Surrogate-model predictions

| Compound | Space group | System | Method | Remark | Result |
|---|---|---|---|---|---|
| Si-I | - | Ag at a substitutional site paired with a Mn interstitial defect | ML-predicted HSE06 | shallow levels aren't counted | transition level above valence band (0/-1) 0.97 eV |
| monoclinic HfO2 | P21/c | interstitial C next to interstitial Cu | surrogate HSE06 | - | binding energy (positive if they attract) (C_i(+2) + Cu_i(+1) → C_i–Cu_i(+3)) 0.24 eV |
| diamond (C) | - | Si at a substitutional site paired with a Fe interstitial defect | ML-predicted HSE06 | - | binding energy (positive if they attract) (Si_C(0) + Fe_i(-1) → Si_C–Fe_i(-1)) 0.77 eV |
| quartz (SiO2) | P3221 | Sc-for-Si substitution paired with the O self-interstitial | ML-predicted HSE06 | shallow levels aren't counted | transition level below conduction band (-2/-3) 2.68 eV |
| tetragonal HfSiO4 | I41/amd | Ni-for-Si substitution paired with a Ti-for-Si substitution | ML-predicted HSE06 | shallow levels aren't counted | transition level above valence band (-2/-3) 5.46 eV |
| rhombohedral Al2O3 | R-3c | Al-vacancy-assisted migration of Al-site Nb, corundum, q=-1 | ML-estimated r²SCAN | - | migration barrier 2.75 eV |
| 3C-SiC | F-43m | Be-for-C substitution paired with a Fe interstitial defect | surrogate HSE06 | - | binding energy (positive if they attract) (Be_C(-2) + Fe_i(+1) → Be_C–Fe_i(-1)) 2.02 eV |
| zinc-blende GaAs | F-43m | Mn on Ga's site next to Y on Ga's site | ML-HSE06 | - | binding energy (positive if they attract) (between neutral defects) 0.13 eV |
| tetragonal ZrO2 | P42/nmc | O-vacancy-assisted migration of O-site S, tetragonal, q=0 | ML-predicted HSE06 | - | migration barrier 2.8 eV |
| monoclinic ordered Hf0.5Zr0.5O2 | Pc | Ca-for-Zr substitution paired with a Sc-for-Hf substitution, ordered alloy | surrogate HSE06 | shallow levels aren't counted | transition level above valence band (+1/0) 0.7 eV |
| wurtzite GaN | - | C-for-N substitution paired with a Ca-for-Ga substitution | ML-HSE06 | - | binding energy (positive if they attract) (C_N(+1) + Ca_Ga(+1) → C_N–Ca_Ga(+2)) 2.18 eV |
| wurtzite AlN | P63mc | Mn-for-Al substitution paired with a missing N atom | estimated HSE06 | shallow levels aren't counted | transition level above valence band (+3/+2) 0.49 eV |
| CuAu-I ordered In0.5Ga0.5As | P-4m2 | Hf-for-Ga substitution paired with a Fe interstitial defect, ordered alloy | ML-HSE06 | - | binding energy (positive if they attract) (Fermi level at mid-gap) -0.12 eV |
| rhombohedral LaAlO3 | R-3c | Sn-for-Al substitution paired with a Sr-for-Al substitution | ML-estimated HSE06 | shallow levels aren't counted | transition level above valence band (0/-1) 5.11 eV |
| zinc blende Si0.5Ge0.5 | - | P-for-Ge substitution paired with a Sc-for-Si substitution, ordered alloy | ML-predicted HSE06 | - | binding energy (positive if they attract) (P_Ge(+1) + Sc_Si(-1) → P_Ge–Sc_Si(0)) 0.94 eV |
| rock salt MgO | - | In-for-Mg substitution paired with a Se-for-O substitution | ML-predicted HSE06 | - | binding energy (positive if they attract) (In_Mg(+1) + Se_O(+2) → In_Mg–Se_O(+3)) -0.95 eV |